These calculated values have been blurred a little, so none is exact

With approximate HSE, we obtain for the B–P complex (B_{Si}–P_{Si}) in hafnium silicate (HfSiO₄) (I4₁/amd) an ε(1+/0) − E_v of 0.79 eV.